{"formula": "film of monoclinic Zn2V2O7 (021) on monoclinic ZrS3 (001)", "xc": "ML-r²SCAN+rVV10", "remark": "this method failed a lab check", "work of separation [J/m²]": 0.24}
{"formula": "film of monoclinic BiO2 (11-1) on A15 Nb3Au (100)", "xc": "ML-r²SCAN+rVV10", "remark": "this method failed a lab check", "work of separation [J/m²]": 5.48}
{"formula": "film of fcc Au (110) on orthorhombic Ag2SeO4 (011)", "xc": "ML-r²SCAN+rVV10", "remark": "this method failed a lab check", "work of separation [J/m²]": 1.18}
{"formula": "film of monoclinic Ta6S (001) on β-TeO3 (11-20), coincidence cell 2", "xc": "ML-r²SCAN+rVV10", "remark": "this method failed a lab check", "work of separation [J/m²]": 6.68}
{"formula": "film of delafossite PtCoO2 (0001) on tetragonal AlGaAs2 (112) [zincblende (110)]", "xc": "ML-r²SCAN+rVV10", "remark": "this method failed a lab check", "work of separation [J/m²]": 3.95}
{"formula": "film of hexagonal ScB2 (10-11) on monoclinic CuAl (001)", "xc": "ML-r²SCAN+rVV10", "remark": "this method failed a lab check", "work of separation [J/m²]": 2.94}
{"formula": "film of delafossite PtCoO2 (01-12) on orthorhombic TiSi (110)", "xc": "ML-r²SCAN+rVV10", "remark": "this method failed a lab check", "work of separation [J/m²]": 2.65}
{"formula": "film of trigonal CaCd2As2 (0001) on hexagonal Si3N4 (11-20)", "xc": "ML-r²SCAN+rVV10", "remark": "this method failed a lab check", "work of separation [J/m²]": 1.76}